Approximate values from a learned model for possibly hypothetical materials:

[ML-r²SCAN+rVV10] TlH2W4N2Cl3O in C2/c: hole mass = 2.20 m_e
[ML-r²SCAN+rVV10] Rb3NaAg2Br6 in C2/m: hole mass = 3.9 m_e
[ML-r²SCAN+rVV10] Fr3SbO4 in I-43m: hole mass = 6.6 m_e
[ML-r²SCAN+U] Ac3O4Br in Cmcm: hole mass = 2.76 m_e